{"formula": "strontium zirconium oxide (SrZrO₃)", "sg": "Pnma", "case": "(1 0 1)-oriented surface", "xc": "ML-r²SCAN+rVV10", "ionization potential (IP) [eV]": 5.12}
{"formula": "ordered Ba₀.₂₅Ca₀.₇₅Te", "sg": "P6₃/mmc", "case": "(20-21)-oriented surface", "xc": "ML-r²SCAN+rVV10", "ionization potential (IP) [eV]": 4.58}